Machine-learning estimates, not calculations

With surrogate r2SCAN meta-GGA, we obtain for vanadium migration by the interstitial mechanism in SiC in P63mc (4H, charge -1) a migration barrier of 2.78 eV.
With surrogate HSE06 hybrid DFT, we obtain for Fe on Ga's site next to interstitial C in beta-Ga2O3 in C2/m (remark: shallow levels aren't counted) a charge-state transition level (2+/+) referenced to the VBM of 2.1 eV.